Machine-learning estimates, not calculations

Within surrogate r2SCAN+rVV10, C2/m TiO(20-1) on P63/mmc Co(0001) is found to have a work of interfacial separation of 3.49 J m⁻². Within surrogate r2SCAN+rVV10, YAg(110) deposited on SrSb2O6(11-20) (remark: this method failed a lab check: work of separation) is found to have a work of interfacial separation of 4 J m⁻². Within surrogate r2SCAN+rVV10, Cs2S3(110) deposited on BaMg2As2(0001) is found to have a work of interfacial separation of 0.32 J m⁻². BaAg5(0001) deposited on ScAlN2(100) [wurtzite (11-20)] was studied in surrogate r2SCAN+rVV10 (remark: this method failed a lab check: work of separation), where its work of interfacial separation equals 1.3 J m⁻². Within surrogate r2SCAN+rVV10, P63/mmc BN(0001) on I41/a SrAu2O4(110) is found to have a work of interfacial separation of 0.35 J m⁻². P-62m TaN(10-10) on P-4m2 AlInP2(112) [zincblende (110)] was studied in surrogate r2SCAN+rVV10 (remark: this method failed a lab check: work of separation), where its work of interfacial separation equals 2.12 J m⁻². Within surrogate r2SCAN+rVV10, PdCoO2(0001) deposited on BiOI(001) (remark: this method failed a lab check: work of separation) is found to have a work of interfacial separation of 1.4 J m⁻². IrO2(101) deposited on Re(10-10) was studied in surrogate r2SCAN+rVV10, where its work of interfacial separation equals 4.4 J m⁻². BaTe3(001) deposited on NaInS2(10-14) was studied in surrogate r2SCAN+rVV10, where its work of interfacial separation equals 0.25 J m⁻². Within surrogate r2SCAN+rVV10, NbB2(11-20) deposited on NiSb2(010) is found to have a work of interfacial separation of 1.65 J m⁻². PdHg(111) deposited on ZnSe(110) was studied in surrogate r2SCAN+rVV10 (remark: this method failed a lab check: work of separation), where its work of interfacial separation equals 0.93 J m⁻². Ru5Si3(100) deposited on MnPt(110) was studied in surrogate r2SCAN+rVV10, where its work of interfacial separation equals 3.93 J m⁻². Within surrogate r2SCAN+rVV10, SmRh(100) deposited on Cu(111) is found to have a work of interfacial separation of 3.41 J m⁻². Within surrogate r2SCAN+rVV10, Bi(0001) deposited on Pt(110) is found to have a work of interfacial separation of 2.63 J m⁻². TmTl(100) deposited on SrNb4O6(001) was studied in surrogate r2SCAN+rVV10, where its work of interfacial separation equals 2.26 J m⁻². Within surrogate r2SCAN+rVV10, RbTmS2(10-14) deposited on CaCd2As2(10-11) is found to have a work of interfacial separation of 0.68 J m⁻².